Source of all values: a machine-learned model estimating the named method's output, not calculations or measurements. Some random noise has been added.

Note on B substituting for Si at the CaAl₂ (relaxed from COD 1010450)/Si(111) interface (remark: an idealized interface): segregation energy (final minus initial energy as the dopant leaves the semiconductor interior for the best interface site) with ML-predicted r²SCAN is -0.3 eV.
Applied to interstitial Ru next to interstitial Sc in zinc-blende CdTe (F-43m), ML-predicted HSE06 gives the binding energy (positive if they attract) (between neutral defects) as 2.30 eV.
In the case of F on Si's site next to Y on Si's site in zinc-blende SiGe (F-43m, an ordered alloy), the E_bind for neutral pair from neutral constituents (positive if bound) from ML-predicted HSE06 is 2.77 eV.
For a pair made of Si-site Ga and O-site N in alpha-quartz SiO$_{2}$ (P3$_{2}$21, #154), the E$_{b}$ for neutral defects (> 0 is attractive) at the ML-predicted HSE06 level of theory is 0.7 eV.
